{"formula": "Sr3LaMg2F13", "sg": "P-3c1", "case": "(10-14) surface, from the bulk band edges", "xc": "ML-r2SCAN meta-GGA", "ionisation energy [eV]": 8.79}
{"formula": "Pb₁₂CoFe₃", "sg": "P4/mmm", "xc": "ML-r2SCAN meta-GGA", "plasma frequency [eV]": 3.23}
{"formula": "β-Al₀.₇₅In₀.₅Ga₀.₇₅O₃/β-Al₁.₅In₀.₅O₃ heterostructure, pseudomorphic on β-AlGaO₃(010)", "xc": "an ML model of a dielectric-dependent hybrid + SOC", "remark": "this method failed a lab check", "ΔEc (second layer relative to the first layer) [eV]": 0.93}
{"formula": "Mg4P2IBr", "sg": "I-42m", "xc": "ML-r2SCAN+rVV10", "average electron effective mass [m0]": 0.30}
{"formula": "In₅Fe₂Ti₄", "sg": "P2/m", "xc": "ML-r2SCAN meta-GGA", "plasma frequency [eV]": 2.56}
{"formula": "Zr₅SrBa₄O₁₅", "sg": "R-3m", "xc": "ML-r2SCAN meta-GGA", "predicted VBM–CBM gap [eV]": 3.75}
{"formula": "F₅Cu₄Ag", "sg": "P4/mmm", "xc": "ML-r2SCAN meta-GGA", "formation energy [eV/atom]": -1.16}
{"formula": "ZrPtSr₂O₆", "sg": "I4/m", "xc": "ML-r2SCAN meta-GGA", "predicted VBM–CBM gap [eV]": 2.05}